Estimates, from a fitted model

Columns: ML-estimated band gap [electronvolts]; ML-estimated thermal conductivity [W m⁻¹ K⁻¹]; ML-estimated Debye temperature [K]; ML-estimated bulk modulus K [GPa]; ML-estimated highest optical phonon frequency [cm⁻¹]
Sc4Te3S4: 1.04 3.04 277 53 332
manganese copper fluoride (Mn0.99Cu0.01F2): 9.10 4.89 391 90 477
Tl2Sn(BiSe3)2: 0.47 0.440 154 33 175
europium scandium silver sulfide (EuScAgS3): 1.78 1.10 270 64 314
Cd3CuS2Cl4: 2.38 0.98 195 38 359
AlAgHg2Se4: 0.97 0.499 165 50 361
Sn0.9Ge0.1Se: 0.84 0.90 190 34 192
potassium cadmium indium chloride (KCd2InCl8): 4.71 0.81 164 17 302